Surrogate-model predictions

Calculations on R-3m KYS2(0001) on Cmcm La3TaO7(110) with ML-estimated r2SCAN+rVV10 yield an ideal work of separation of 1.72 J/m².
Calculations on the Nb₃Se₄(101̄0) (P6₃/m)/SrTe(100) (Fm3̄m) interface with ML-estimated r2SCAN+rVV10 (remark: this method failed a lab check: work of separation) yield an ideal work of separation of 0.79 J/m².
Calculations on the WN(0001) (P6̄m2)/AlF₃(112̄0) (R3̄c) interface with ML-estimated r2SCAN+rVV10 (remark: this method failed a lab check: work of separation) yield an ideal work of separation of 0.9 J/m².
Calculations on the Li₂PdO₂(011) (Immm)/ScAlN₂(100) (Pmc2₁) [wurtzite (11-20)] interface with ML-estimated r2SCAN+rVV10 yield an ideal work of separation of 1.26 J/m².
With ML-estimated r2SCAN+rVV10, we obtain for the ZnO₂H₂(001) (P2₁2₁2₁)/BeSiN₂(010) (Pna2₁) interface an ideal work of separation of 2.56 J/m².
Calculations on Fm-3m InTe(100) on Im-3m Na(100) with ML-estimated r2SCAN+rVV10 yield an ideal work of separation of 0.75 J/m².
With ML-estimated r2SCAN+rVV10, we obtain for Pa-3 RuTe2(111) on R-3m RbHoS2(10-14) an ideal work of separation of 0.47 J/m².
With ML-estimated r2SCAN+rVV10, we obtain for the Cu₃Sn(021) (Pmmn)/BiInO₃(100) (Pna2₁) interface (remark: this method failed a lab check: work of separation) an ideal work of separation of 1.1 J/m².
With ML-estimated r2SCAN+rVV10, we obtain for Fddd RuGa2(001) on R3m MoS2(0001) an ideal work of separation of 0.74 J/m².
Calculations on the V₃Sb(111) (Pm3̄n)/Tb(0001) (P6₃/mmc) interface with ML-estimated r2SCAN+rVV10 yield an ideal work of separation of 3.36 J/m².
With ML-estimated r2SCAN+rVV10, we obtain for the Nb₅Ge₃(101) (I4/mcm)/ZnGeN₂(010) (Pna2₁) interface (remark: this method failed a lab check: work of separation) an ideal work of separation of 2.95 J/m².
Calculations on Fm-3m LaMg3(100) on I41/a CaZnF4(001) with ML-estimated r2SCAN+rVV10 (remark: this method failed a lab check: work of separation) yield an ideal work of separation of 1.79 J/m².
Calculations on the RbLaO₂(101̄4) (R3̄m)/Mg₂Si(110) (Fm3̄m) interface with ML-estimated r2SCAN+rVV10 yield an ideal work of separation of 0.8 J/m².
Calculations on the Nb₄O₅(100) (P4₂/nmc)/NaErS₂(101̄4) (R3̄m) interface with ML-estimated r2SCAN+rVV10 (remark: this method failed a lab check: work of separation) yield an ideal work of separation of 1.61 J/m².
With ML-estimated r2SCAN+rVV10, we obtain for I4/m Zr5Te4(110) on P4/mmm FePt(100) an ideal work of separation of 2.31 J/m².
With ML-estimated r2SCAN+rVV10, we obtain for the Ga(111) (Cmce)/V₃Sn(111) (Pm3̄n) interface an ideal work of separation of 3.58 J/m².